- (01-12)-oriented AgScSe2 surface (space group P3m1), from the bulk band edges: ML-r2SCAN+rVV10 ionization energy 5.63 eV